Pm3̄m ThTe (100)/Fm3̄m Cu (111) interface, fit 3 | ML-r2SCAN+rVV10 (remark: this method failed a lab check) | ideal work of separation: 3.22 J/m^2
Fd3̄m MgRh₂O₄ (110)/P4/nmm SrHCl (001) interface | ML-r2SCAN+rVV10 (remark: this method failed a lab check) | ideal work of separation: 1.05 J/m^2
I-42d AgAlS2(101) on Cmcm TlI(010) | ML-r2SCAN+rVV10 (remark: this method failed a lab check) | ideal work of separation: 0.46 J/m^2
Fd-3m Bi2Sn2O7(110) on P63/mmc MoTe2(0001) | ML-r2SCAN+rVV10 (remark: this method failed a lab check) | ideal work of separation: 0.26 J/m^2
Imma Ca₃GeO (121)/Pm3̄m ScF₃ (110) interface | ML-r2SCAN+rVV10 (remark: this method failed a lab check) | ideal work of separation: 1.33 J/m^2
P4/nmm HfSiS (001)/P6₃mc InN (101̄0) interface | ML-r2SCAN+rVV10 (remark: this method failed a lab check) | ideal work of separation: 0.85 J/m^2
I4₁/a CaWO₄ (112)/Pnma SrIn₂O₄ (100) interface | ML-r2SCAN+rVV10 (remark: this method failed a lab check) | ideal work of separation: 1.34 J/m^2
Fd-3m ScNi2(100) on P-3m1 Sb2Te(0001) | ML-r2SCAN+rVV10 (remark: this method failed a lab check) | ideal work of separation: 2.35 J/m^2
P4₂/mnm MoO₂ (100)/Pbam PbZrO₃ (001) interface | ML-r2SCAN+rVV10 (remark: this method failed a lab check) | ideal work of separation: 1.01 J/m^2
R-3m KNdS2(10-14) on Pm-3m MnPt(110) | ML-r2SCAN+rVV10 (remark: this method failed a lab check) | ideal work of separation: 1.27 J/m^2
P63mc ZnO(11-20) on Fm-3m YP(100) | ML-r2SCAN+rVV10 (remark: this method failed a lab check) | ideal work of separation: 1.52 J/m^2
Pm-3m LaB6(111) on P63/mmc MoSe2(0001) | ML-r2SCAN+rVV10 (remark: this method failed a lab check) | ideal work of separation: 0.45 J/m^2